Surrogate-model predictions

NbAu2(11-20)/Co2MnGe(100) junction by ML-r2SCAN+rVV10 => work of separation W_sep 4.08 J/m²
Co2Al9(101)/Ba2BiSbO6(10-11) junction by ML-r2SCAN+rVV10 (remark: this method failed a lab check: work of separation) => work of separation W_sep 2.07 J/m²
P213 CoSi(110) on P4/nmm AcOBr(001) by ML-r2SCAN+rVV10 (remark: this method failed a lab check: work of separation) => work of separation W_sep 0.24 J/m²
I-42d AgInSe2(101) on I4/mcm KInTe2(211) by ML-r2SCAN+rVV10 => work of separation W_sep 0.47 J/m²